Estimates only: a machine-learned model predicted what each named method would give, and no value below is a calculation or measurement. Some random noise has been added.

Method: estimated HSE06; property: binding energy (separated minus paired, all defects neutral); structure: an interstitial Zr atom taken up by the V_Ge defect in SiGe, ordered as zinc blende (the real alloy is random); value: 2.56 eV.
Estimated r2SCAN puts the work of adhesion (energy per area to part the interface into relaxed surfaces, leaving the impurity where the energy is lower) for Cu(001) on YOF(0001) (rhombohedral oxyfluoride structure) with P at an areal density of 9.4 nm^-2 between them (remark: not checked against measurements) at 0.2 J/m².
Method: estimated r2SCAN; property: relaxed separation work; structure: an overlayer of Al(111) on Al-ended aluminium diboride-type AlB2(0001) with 12.9 atoms/nm² of Cl at the buried interface (remark: not checked against measurements); value: 0.01 J/m2.
Entry for a layer of CuZn(110) on a substrate of wurtzite-type GaN(10-10) with 9.1 N atoms per square nanometre sandwiched between them (remark: not checked against measurements): estimated r2SCAN separation energy per unit area (after relaxation, impurity kept on the side that minimizes the energy) = 0.7 J/m².
Turning to Be(0001) on B-ended aluminium diboride-type TaB2(0001) with H impurities at 3.5e14 cm⁻² where the two meet (remark: not checked against measurements), the estimated r2SCAN relaxed work of separation (cost per unit area of detaching the film, with the impurity on the more favourable face) amounts to 1.2 J/m2.
The relaxed interfacial work of separation obtained with estimated r2SCAN for the Ag(001)-on-MoO2(100) (tugarinovite structure) interface carrying 9.1 atoms of C per square nanometre (remark: not checked against measurements) is about 0.56 J/m2.
Result for Pt(001) in contact with PdCoO2(01-12) (delafossite structure) across an interface containing B at a dose of 1.0e15 cm^-2 (remark: this method has passed no lab check, and failed one on pairs that react), estimated r2SCAN+rVV10 level, relaxed interfacial work of separation: 2.7 J/m2.
Entry for the AlSb2V cluster in silicon: estimated HSE06 total binding energy (energy released on assembling the neutral cluster from isolated neutral defects) = 4.7 eV.
With the estimated HSE06 functional, the interstitial trapping energy for the complex formed when the Ti interstitial joins a vacancy decorated with four N on adjacent substitutional sites in germanium (remark: all defects neutral) works out to 2.78 eV.
For the minimum segregation energy (interface minus semiconductor interior, at the most favourable site) for amorphous AlLaO3 on Ge(001) with Al at a site normally held by Ge at the interface (remark: an idealized interface; a learned potential made the glass), the estimated r2SCAN value is about -2.9 eV.
In estimated r2SCAN, the minimum segregation energy (interface minus semiconductor interior, at the most favourable site) associated with the Na interstitial placed at the ZrSi2-on-Ge(111) interface (remark: an idealized interface) is about -1.24 eV.
Method: estimated HSE06; property: pair binding strength (energy by which the neutral pair lies below its separate neutral constituents); structure: the 1NN complex of one Cu atom in place of a host Si atom with the Y-on-Si substitution in 4H-SiC; value: 0.4 eV.
Estimated r2SCAN work of adhesion (energy per area to part the interface into relaxed surfaces, leaving the impurity where the energy is lower) for the W(110)/Mn5Si3-type Ti5Si3(10-10) interface with Cl at a dose of 8.6e14 cm^-2 (remark: not checked against measurements): about 0.7 J/m².
For the As_In substitutional defect next to a single Sc interstitial in zinc-blende InP, we find the estimated HSE06 pairing energy (isolated neutral defects minus neutral pair, positive if bound) to be 1.2 eV.
Checked the estimated r2SCAN segregation energy (minimum dopant energy over interface sites minus its energy within the semiconductor) for an interface between amorphous Al0.5Ca0.5O0.91N0.23 and Si3Ge(001) containing interstitial Pt (remark: an idealized interface; a learned potential made the glass) and got -0.58 eV.
In estimated HSE06, the neutral-state binding energy associated with a complex of the Re_In substitutional defect and the Pd interstitial at nearest-neighbour separation in bixbyite In2O3 is about 0.7 eV.
Checked the estimated HSE06 binding energy (energy released when two neutral defects form a neutral pair) for the Mo-on-Si substitution next to a substitutional Bi atom in Si (Fd-3m) and got about 1.87 eV.
